Surrogate-model predictions

bulk hexagonal BN, single W atom replacing B immediately neighbouring substitutional Ga on the B site by ML-estimated HSE06 (remark: shallow levels aren't counted) => distance of the +2/+1 level below the conduction band 3.94 eV
wurtzite ZnO, Te on the O sublattice as a nearest neighbour of an interstitial Cl atom by ML-HSE06 (remark: shallow levels aren't counted) => energy of the +2/+1 transition below the conduction band bottom 2.43 eV
baddeleyite (ZrO2), B_Zr-C_Zr pair by ML-predicted HSE06 (remark: shallow levels aren't counted) => transition level below conduction band (+3/+2) 4.85 eV
c-Si, one Be atom in an interstitial position with Fe substituting for Si as its nearest neighbour by ML-HSE06 (remark: shallow levels aren't counted) => transition level below conduction band (+2/0) 0.63 eV
4H-SiC, complex of a Cl atom occupying a C site and F substituting for C by estimated HSE06 (remark: shallow levels aren't counted) => distance of the +1/0 level below the conduction band 0.68 eV
wurtzite GaN, Cl_N-Ga_i pair by ML-HSE06 (remark: shallow levels aren't counted) => depth of the +1/0 level below the CBM 0.06 eV
bulk 2H-WSe2, complex of Mn on the W site and Ti on the W site by estimated HSE06 (remark: shallow levels aren't counted) => -1/-2 thermodynamic level below the CBM 0.08 eV